Estimates for ideal, clean interfaces

Formula & Method & Remark & Work of separation [J/m²] \\
\hline
AlAs (110) [F$\bar{4}$3m]/SrN$_2$O$_6$ (110) [Pa$\bar{3}$] interface & estimated r2SCAN+rVV10 & - & 0.69 \\
CoPt (001) [P4/mmm]/Ti$_3$O (10$\bar{1}$0) [P$\bar{3}$1c] interface & estimated r2SCAN+rVV10 & - & 4.63 \\
Al-terminated Nb$_2$AlC (0001)–La (111) interface & estimated r2SCAN+rVV10 & this method has passed no lab check, and failed one on pairs that react & 2.47 \\
TaB (111) [Cmcm]/In (101) [I4/mmm] interface & estimated r2SCAN+rVV10 & - & 2.34 \\
RbN$_3$ (001) [I4/mcm]/TiO$_2$ (100) [P4$_2$/mnm] interface & estimated r2SCAN+rVV10 & - & 0.72 \\
BaZrO$_3$ (110) [Pm$\bar{3}$m]/PbTiO$_3$ (210) [P4mm] interface & estimated r2SCAN+rVV10 & - & 2.03 \\
Nb$_2$C (201) [Pnma]/PdHg (101) [P4/mmm] interface & estimated r2SCAN+rVV10 & - & 3.03 \\
Pm-3m ZrRu(100) on Pm-3m YMg(100) & estimated r2SCAN+rVV10 & - & 3.77 \\